Machine-learning estimates (not calculations).

the BaTiO3/PbTiO3 heterojunction, pseudomorphic on KTaO3(001) was studied in an ML model of a dielectric-dependent hybrid+SOC (remark: this method failed a lab check), where its electron barrier from the first layer into the second equals 0.09 eV. Within an ML model of a dielectric-dependent hybrid+SOC, β-Al0.5In0.5GaO3/β-In0.25Ga1.75O3 on β-Ga2O3(−201) (remark: this method failed a lab check) is found to have an electron barrier from the first layer into the second of -0.14 eV. Within an ML model of a dielectric-dependent hybrid+SOC, the SrZrO3/NaNbO3 heterojunction, pseudomorphic on SrTiO3(001) (remark: this method failed a lab check) is found to have an electron barrier from the first layer into the second of -2.19 eV. β-In0.5Ga1.5O3/β-Al0.5In0.25Ga1.25O3 on β-Al0.75In0.5Ga0.75O3(001) was studied in an ML model of a dielectric-dependent hybrid+SOC (remark: this method failed a lab check), where its electron barrier from the first layer into the second equals 0.46 eV. Within an ML model of a dielectric-dependent hybrid+SOC, the BiAl0.75Y0.25O3/BaSnO3 heterojunction, pseudomorphic on LaScO3(001) (remark: this method failed a lab check) is found to have an electron barrier from the first layer into the second of -0.81 eV. the KNbO3/SrZr0.75Ge0.25O3 heterojunction, pseudomorphic on SrTiO3(001) was studied in an ML model of a dielectric-dependent hybrid+SOC (remark: this method failed a lab check), where its electron barrier from the first layer into the second equals 2.98 eV. Within an ML model of a dielectric-dependent hybrid+SOC, LaGaO3/SrSnO3 on LaScO3(001) (remark: this method failed a lab check) is found to have an electron barrier from the first layer into the second of -1.69 eV. Within an ML model of a dielectric-dependent hybrid+SOC, the Sr0.5Pb0.5TiO3/BiAl0.25Sc0.75O3 heterojunction, pseudomorphic on CaTiO3(001) (remark: this method failed a lab check) is found to have an electron barrier from the first layer into the second of 0.77 eV. the β-Al1.25In0.5Ga0.25O3/β-Al1.25In0.25Ga0.5O3 heterojunction, pseudomorphic on β-Ga2O3(001) was studied in an ML model of a dielectric-dependent hybrid+SOC (remark: this method failed a lab check), where its electron barrier from the first layer into the second equals 0.22 eV. Within an ML model of a dielectric-dependent hybrid+SOC, KTaO3/BiAlO3 on PbTiO3(001) (remark: this method failed a lab check) is found to have an electron barrier from the first layer into the second of -0.34 eV. KNbO3/PbTiO3 on KTaO3(001) was studied in an ML model of a dielectric-dependent hybrid+SOC (remark: this method failed a lab check), where its electron barrier from the first layer into the second equals 0.47 eV. Within an ML model of a dielectric-dependent hybrid+SOC, the BaHf0.5Ge0.5O3/BaSn0.5Ti0.5O3 heterojunction, pseudomorphic on SrTiO3(001) (remark: this method failed a lab check) is found to have an electron barrier from the first layer into the second of -1.34 eV. the CaZr0.5Hf0.5O3/SrZr0.75Sn0.25O3 heterojunction, pseudomorphic on SrZrO3(001) was studied in an ML model of a dielectric-dependent hybrid+SOC (remark: this method failed a lab check), where its electron barrier from the first layer into the second equals -0.11 eV. Within an ML model of a dielectric-dependent hybrid+SOC, the NaSbO3/CaZrO3 heterojunction, pseudomorphic on K0.5Na0.5TaO3(001) (remark: this method failed a lab check) is found to have an electron barrier from the first layer into the second of 3.46 eV. Within an ML model of a dielectric-dependent hybrid+SOC, the β-AlIn0.5Ga0.5O3/β-AlIn0.25Ga0.75O3 heterojunction, pseudomorphic on β-Ga2O3(001) (remark: this method failed a lab check) is found to have an electron barrier from the first layer into the second of 0.41 eV. the β-In0.25Ga1.75O3/β-Al1.25In0.25Ga0.5O3 heterojunction, pseudomorphic on β-Al0.25In0.25Ga1.5O3(−201) was studied in an ML model of a dielectric-dependent hybrid+SOC (remark: this method failed a lab check), where its electron barrier from the first layer into the second equals 0.76 eV. Within an ML model of a dielectric-dependent hybrid+SOC, Sr0.5Ca0.5HfO3/KTa0.75Sb0.25O3 on PbHf0.25Sn0.75O3(001) (remark: this method failed a lab check) is found to have an electron barrier from the first layer into the second of -2.40 eV. Within an ML model of a dielectric-dependent hybrid+SOC, the AgTa0.75Sb0.25O3/PbTiO3 heterojunction, pseudomorphic on AgNbO3(001) (remark: this method failed a lab check) is found to have an electron barrier from the first layer into the second of -0.33 eV. Within an ML model of a dielectric-dependent hybrid+SOC, the β-Ga2O3/β-Al0.75In0.5Ga0.75O3 heterojunction, pseudomorphic on β-AlGaO3(001) (remark: this method failed a lab check) is found to have an electron barrier from the first layer into the second of -0.05 eV. PbTiO3/AgNbO3 on SrTiO3(001) was studied in an ML model of a dielectric-dependent hybrid+SOC (remark: this method failed a lab check), where its electron barrier from the first layer into the second equals -0.50 eV. CaSnO3/Sr0.5Pb0.5Sn0.25Ti0.75O3 on SrTi0.5Ge0.5O3(001) was studied in an ML model of a dielectric-dependent hybrid+SOC (remark: this method failed a lab check), where its electron barrier from the first layer into the second equals -0.76 eV. the K0.5Na0.5TaO3/SrSn0.5Ti0.5O3 heterojunction, pseudomorphic on KSbO3(001) was studied in an ML model of a dielectric-dependent hybrid+SOC (remark: this method failed a lab check), where its electron barrier from the first layer into the second equals 1.24 eV. the β-AlIn0.5Ga0.5O3/β-Al1.5Ga0.5O3 heterojunction, pseudomorphic on β-Al1.5In0.5O3(001) was studied in an ML model of a dielectric-dependent hybrid+SOC (remark: this method failed a lab check), where its electron barrier from the first layer into the second equals 1.14 eV. Within an ML model of a dielectric-dependent hybrid+SOC, the LaAl0.75Y0.25O3/LaScO3 heterojunction, pseudomorphic on LaAl0.75Sc0.25O3(001) (remark: this method failed a lab check) is found to have an electron barrier from the first layer into the second of 0.07 eV. La0.5Y0.5ScO3/LaScO3 on AgNb0.75Sb0.25O3(001) was studied in an ML model of a dielectric-dependent hybrid+SOC (remark: this method failed a lab check), where its electron barrier from the first layer into the second equals -0.08 eV. the K0.5Na0.5TaO3/CaSnO3 heterojunction, pseudomorphic on BaSnO3(001) was studied in an ML model of a dielectric-dependent hybrid+SOC (remark: this method failed a lab check), where its electron barrier from the first layer into the second equals 0.00 eV. the NaTaO3/KNb0.5Sb0.5O3 heterojunction, pseudomorphic on SrTiO3(001) was studied in an ML model of a dielectric-dependent hybrid+SOC (remark: this method failed a lab check), where its electron barrier from the first layer into the second equals 0.29 eV. Ba0.5Sr0.5TiO3/PbHfO3 on BaTiO3(001) was studied in an ML model of a dielectric-dependent hybrid+SOC (remark: this method failed a lab check), where its electron barrier from the first layer into the second equals 0.28 eV. the LaSc0.25Lu0.75O3/LaGaO3 heterojunction, pseudomorphic on NaTa0.5Sb0.5O3(001) was studied in an ML model of a dielectric-dependent hybrid+SOC (remark: this method failed a lab check), where its electron barrier from the first layer into the second equals -1.24 eV. Within an ML model of a dielectric-dependent hybrid+SOC, YSc0.25In0.75O3/BiScO3 on LSAT(001) (remark: this method failed a lab check) is found to have an electron barrier from the first layer into the second of -1.21 eV. Within an ML model of a dielectric-dependent hybrid+SOC, the Ba0.5Sr0.5TiO3/SrHf0.75Sn0.25O3 heterojunction, pseudomorphic on BaHf0.75Ti0.25O3(001) (remark: this method failed a lab check) is found to have an electron barrier from the first layer into the second of 2.55 eV. the PbTiO3/Ca0.5Pb0.5TiO3 heterojunction, pseudomorphic on Ba0.5Pb0.5Sn0.5Ti0.5O3(001) was studied in an ML model of a dielectric-dependent hybrid+SOC (remark: this method failed a lab check), where its electron barrier from the first layer into the second equals 0.08 eV.